Surrogate-model predictions

According to ML-predicted HSE06, Sc on the Mg sublattice paired with Se substituting for O at nearest-neighbour distance in rock-salt MgO has a complex binding energy with E_F at mid-gap of 0.06 eV. According to surrogate HSE06, the first-neighbour pair formed by In at a site normally held by Be and a vacancy on the Be sublattice in wurtzite BeO (remark: shallow levels aren't counted) has a +2/+1 thermodynamic level (from VBM) of 0.3 eV. According to surrogate HSE06, S on Si's site next to interstitial Ni in diamond cubic Si (Fd-3m) (remark: shallow levels aren't counted) has a +2/+1 level relative to the VBM of 0.39 eV. According to ML-HSE06, nitrogen replacing an oxygen atom paired with interstitial carbon in θ-Al2O3 (remark: shallow levels aren't counted) has a ε(-1/-3) above the valence band maximum of 5.91 eV. At the ML-predicted HSE06 level, S on the C sublattice and the As_Si substitutional defect side by side in 4H-SiC shows a binding energy for As_Si(+1) + S_C(+1) → As_Si–S_C(+2) of -0.21 eV. At the ML-HSE06 level, a nearest-neighbor pair of substitutional Ti on the W sublattice and Sb replacing a W atom in 2H-WS2 (P63/mmc) (remark: shallow levels aren't counted) shows a -2/-3 transition level relative to the CBM (downward) of 0.32 eV. At the ML-HSE06 level, strontium at an aluminum site beside carbon in place of one nitrogen atom in wurtzite AlN (P63mc) shows a reaction energy gain for C_N(0) + Sr_Al(-1) → C_N–Sr_Al(-1) of 0.82 eV. At the surrogate HSE06 level, O-site Br with an adjacent O vacancy carrying total charge +3 in HfO2 (polar orthorhombic) shows a migration enthalpy of 1.83 eV. According to estimated HSE06, one In atom in place of a host Ga atom with the Co_i defect as its nearest neighbour in wurtzite GaN (remark: shallow levels aren't counted) has a +3/+2 transition level relative to the CBM (downward) of 3.11 eV. According to ML-estimated HSE06, Na on the Zn sublattice immediately neighbouring an interstitial Mn atom in wurtzite ZnO (remark: shallow levels aren't counted) has a +3/+2 level, VBM-referenced of 0.59 eV. At the ML-predicted HSE06 level, one Cu atom in an interstitial position and one P atom in place of a host Si atom side by side in low quartz (SiO2) shows a binding energy for P_Si(-1) + Cu_i(-1) → P_Si–Cu_i(-2) of 0.47 eV. At the surrogate HSE06 level, the K-on-Ga substitution in the first coordination shell of a single Li atom replacing Ga in InGaZnO4 (P2/m) (an ordered alloy) (remark: shallow levels aren't counted) shows a transition level above valence band (-3/-4) of 2.47 eV. At the surrogate HSE06 level, a complex of Be substituting for Mo and an extra, interstitial Li atom in bulk 2H-MoS2 shows a fixed-charge binding energy (q = -1) of 1.26 eV. At the estimated HSE06 level, the Hf_Si-Te_N complex in orthorhombic Si2N2O (remark: shallow levels aren't counted) shows a distance of the +3/+2 level below the conduction band of 6.46 eV. At the estimated r2SCAN level, Hf in interstitial configuration with charge +2 in C (Fd-3m) (diamond-cubic) shows a rate-limiting migration barrier of 2.98 eV. At the estimated HSE06 level, the Zn_Si-Fe_i pair in β-Si3N4 shows a binding energy when E_F lies at the valence band's top of 2.45 eV. At the estimated HSE06 level, the Cl_O-Y_Ti complex in rutile TiO2 (P42/mnm) (remark: shallow levels aren't counted) shows a transition level below conduction band (+4/+2) of 3 eV. At the ML-HSE06 level, Ba at a Ca site next to Sn substituting for Ca in CaF2 (Fm-3m) shows a charge-conserving binding energy for Ba_Ca(0) + Sn_Ca(-2) → Ba_Ca–Sn_Ca(-2) of 0.29 eV. According to ML-HSE06, Na occupying one Ga site immediately neighbouring a single Cl interstitial in β-Ga2O3 (remark: shallow levels aren't counted) has a ε(0/-1) − E_V of 1.13 eV. According to ML-HSE06, an extra, interstitial chlorine atom paired with a lithium atom at an interstitial site in germanium (remark: shallow levels aren't counted) has a position of the +2/+1 level above the VBM of 0.37 eV. At the surrogate HSE06 level, P on In's site next to Zn on In's site in bixbyite In2O3 (remark: shallow levels aren't counted) shows a +2/+1 level relative to the VBM of 0.5 eV. At the ML-r2SCAN level, the Fe interstitial carrying total charge +3 in WSe2 (P63/mmc) (bulk 2H) shows a hopping barrier for long-range diffusion of 0.96 eV. At the ML-estimated HSE06 level, Zn at a Sn site paired with an extra, interstitial K atom in rutile SnO2 (P42/mnm) shows a binding energy of the pair in charge state +1 of 0.63 eV. At the surrogate HSE06 level, Li substituting for Zn and interstitial Cu side by side in zinc-blende ZnSe shows a binding energy (positive if they attract) (between neutral defects) of 3.12 eV.